Estimated by a model fitted to DFT

Task: estimate the surrogate r2SCAN+rVV10 result for Pm-3m TiIr3(111) on Im-3m V(111).
Answer: work of separation (WoS) 5.36 J m⁻²

Q: What does surrogate r2SCAN+rVV10 give for BaAg<sub>2</sub>(011) on a MoN(11-20) substrate?
A: The work of separation (WoS) is 1.68 J m⁻².

Task: estimate the surrogate r2SCAN+rVV10 result for SrHg(111) on a HfSe<sub>3</sub>(001) substrate (remark: this method failed a lab check: work of separation).
Answer: work of separation (WoS) 1.58 J m⁻²

Q: What does surrogate r2SCAN+rVV10 give for Sb(0001)/Mo<sub>2</sub>B(101) (remark: this method has passed no lab check, and failed one on pairs that react)?
A: The interfacial cleavage energy is 2.33 J m⁻².

Task: estimate the surrogate r2SCAN+rVV10 result for B<sub>13</sub>C<sub>2</sub>(0001) on a TiSi<sub>2</sub>(010) [Fddd] substrate.
Answer: work of separation (WoS) 3.43 J m⁻²

Q: What does surrogate r2SCAN+rVV10 give for B<sub>6</sub>O(10-11) on a Na<sub>2</sub>Te(111) substrate?
A: The work of separation (WoS) is 1.18 J m⁻².

Q: What does surrogate r2SCAN+rVV10 give for NiSi<sub>2</sub>(110) on a NaF(100) substrate (remark: this method failed a lab check: work of separation)?
A: The work of separation (WoS) is 0.32 J m⁻².

Q: What does surrogate r2SCAN+rVV10 give for Ca<sub>3</sub>BiN(100) on a LuN(100) substrate?
A: The work of separation (WoS) is 1.09 J m⁻².

Q: What does surrogate r2SCAN+rVV10 give for Na<sub>2</sub>Te(111) on a Ca<sub>3</sub>VN<sub>3</sub>(010) substrate?
A: The work of separation (WoS) is 0.79 J m⁻².

Task: estimate the surrogate r2SCAN+rVV10 result for In(101) on a Nb<sub>3</sub>Si<sub>2</sub>(110) substrate.
Answer: work of separation (WoS) 2.59 J m⁻²

Q: What does surrogate r2SCAN+rVV10 give for FeCo(110) on a Cr<sub>2</sub>AlC(0001) substrate?
A: The work of separation (WoS) is 5.64 J m⁻².

Q: What does surrogate r2SCAN+rVV10 give for β-Co(100) on a NbRh<sub>3</sub>(100) substrate?
A: The work of separation (WoS) is 4.82 J m⁻².

Task: estimate the surrogate r2SCAN+rVV10 result for La(001) on MoO2(−101) (tugarinovite structure) (remark: this method has passed no lab check, and failed one on pairs that react).
Answer: interfacial cleavage energy 2.93 J m⁻²

Q: What does surrogate r2SCAN+rVV10 give for YB<sub>2</sub>(10-10) on a SrGa<sub>2</sub>Te<sub>4</sub>(010) substrate (remark: this method failed a lab check: work of separation)?
A: The work of separation (WoS) is 1.37 J m⁻².

Task: estimate the surrogate r2SCAN+rVV10 result for Ti<sub>2</sub>O(01-11) on a Co<sub>3</sub>O<sub>4</sub>(100) substrate (remark: this method failed a lab check: work of separation).
Answer: work of separation (WoS) 5.34 J m⁻²

Task: estimate the surrogate r2SCAN+rVV10 result for ZrSi<sub>2</sub>(001) on a trigonal Si<sub>3</sub>N<sub>4</sub>(10-10) substrate (remark: this method failed a lab check: work of separation).
Answer: work of separation (WoS) 2.31 J m⁻²

Q: What does surrogate r2SCAN+rVV10 give for LuIr<sub>2</sub>(100) on a V(110) substrate?
A: The work of separation (WoS) is 4.91 J m⁻².

Q: What does surrogate r2SCAN+rVV10 give for TbTe(100) on a Zr<sub>3</sub>GeO<sub>8</sub>(001) substrate (remark: this method failed a lab check: work of separation)?
A: The work of separation (WoS) is 1.33 J m⁻².

Task: estimate the surrogate r2SCAN+rVV10 result for In(110) on a Cu<sub>2</sub>MgSiSe<sub>4</sub>(010) substrate (remark: this method failed a lab check: work of separation).
Answer: work of separation (WoS) 0.44 J m⁻²

Task: estimate the surrogate r2SCAN+rVV10 result for P42/mnm V8N(110) on Fm-3m Ni(110).
Answer: work of separation (WoS) 4.98 J m⁻²

Q: What does surrogate r2SCAN+rVV10 give for CsAu(100) on a Si(100) substrate?
A: The work of separation (WoS) is 1.51 J m⁻².

Task: estimate the surrogate r2SCAN+rVV10 result for IrO<sub>2</sub>(100) on a PbSe(110) substrate (remark: this method failed a lab check: work of separation).
Answer: work of separation (WoS) 1.85 J m⁻²

Q: What does surrogate r2SCAN+rVV10 give for Mo(110)/TiSi(001) (remark: this method has passed no lab check, and failed one on pairs that react)?
A: The interfacial cleavage energy is 3.87 J m⁻².

Q: What does surrogate r2SCAN+rVV10 give for BaZnO<sub>2</sub>(01-12) on a RbO(001) substrate?
A: The work of separation (WoS) is 0.36 J m⁻².